ML-r2SCAN with HSE06 band edges gives Ti5Sn3 on c-BN(110) (remark: this method failed a lab check) a ΦBn of 3.1 eV.

ML-r2SCAN gives Y3Ru2 (P63/mmc) (remark: without LO-TO splitting) a top zone-centre optical mode of 202 cm^-1.

ML-r2SCAN gives ScAu2O4 (C2/c) a static dielectric constant κ of 18.

ML-HSE06, on the structure from r2SCAN gives Sr2W2O7 (C2/c) an electronic dielectric constant of 5.6.